Rough figures, taken from calculations and perturbed at random

## zinc-blende ZnS, Cr atom at an interstitial site in the +1 charge state, unpaired electrons: 5
approximate HSE06 results
migration energy (in all three dimensions): 0.77 eV

## rutile GeO2, +3 state of mobile interstitial Al
approximate r2SCAN results
migration enthalpy (along [0 0 1]): 0.17 eV